Estimates, from a fitted model

props['CoTe0.91S0.09 (P4/nmm)']['ML-estimated lattice constant a'] = '3.812 Angstrom'
Room-temperature ML-estimated lattice constant of Sr0.99Eu0.01Cu1.86As2 (I4/mmm): 4.06 angstroms